Neural-network predictions for known or invented materials (not first-principles results)

According to ML-HSE06, O12Sn4Sr3Zn [Pm, No. 6] has a predicted band gap with spin-orbit coupling of 3.3 eV.